Estimates for ideal, clean interfaces

formula; method; work of separation [J/m²]
Pnma PrScO3(100) on Fd-3m ZnGa2O4(110); surrogate r2SCAN+rVV10; 2.66